Estimated by a model fitted to DFT

PdSb$_2$(111) (Pa$\bar{3}$) grown on LuRh$_2$(111) (Fd$\bar{3}$m) by surrogate r2SCAN+rVV10 -> separation work 3.2 J/m^2
Pt$_2$Ge$_3$(100) (Pnma) grown on NaYS$_2$(10$\bar{1}$1) (R$\bar{3}$m) by surrogate r2SCAN+rVV10 (remark: this method failed a lab check: work of separation) -> separation work 1.1 J/m^2
Ti$_6$Ge$_5$(110) (Ibam) grown on GaP(110) (F$\bar{4}$3m) by surrogate r2SCAN+rVV10 (remark: this method failed a lab check: work of separation) -> separation work 2.2 J/m^2
Cu$_2$SiSe$_3$(010) (Cc) grown on ThO$_2$(110) (Fm$\bar{3}$m) by surrogate r2SCAN+rVV10 -> separation work 1.5 J/m^2